Estimates from a network trained on simulations for materials that may not exist.

Within ML-r²SCAN+rVV10, Li₈H₅F₃ (space group R3̄m) is found to have a hole eff. mass of 1.12 m0.
amorphous Ga–Zr–H (60 at.% Ga, 14 at.% Zr and 26 at.% H, ρ = 2.270 g/cm³) was studied in ML-r²SCAN+rVV10 (remark: a learned potential made the glass), where its formation energy per atom equals -0.04 eV per atom.